Machine-learning estimates:

monoclinic RbAgFe₂Cl₈ (C2/m)
functional: ML-r2SCAN+U+rVV10 shifted to the HSE06 gap
estimated absorption onset relative to the band gap: 0.06 eV